Estimated by a model fitted to DFT

When the F_O-La_Hf pair in baddeleyite-type HfO2 is calculated with surrogate HSE06 (remark: shallow levels aren't counted), the transition level for +1/0 relative to the VBM is 0.51 eV.

We ran ML-HSE06 on Na on the Al sublattice next to substitutional N on the O site in α-Al2O3 (remark: shallow levels aren't counted) and found that its energy of the -2/-3 transition above the valence band top is 4.58 eV.